Y2PtGe (space group No. 11), neutral vacancy on the yttrium sublattice, Y-rich | ML-r²SCAN | defect formation energy: 4.0 eV
AlP/Si0.21875Ge0.78125 on InP(110) | ML-HSE06 + SOC (remark: this method failed a lab check) | valence band lineup (AlP measured from Si0.21875Ge0.78125): -1.2 eV
Mg2O(HfN2) (space group No. 115) | ML-r2SCAN+rVV10 | predicted E_g: 2.2 eV
Mn6ZnGe6 (space group P6/mmm) | ML-r²SCAN | predicted E_g: 0.0 eV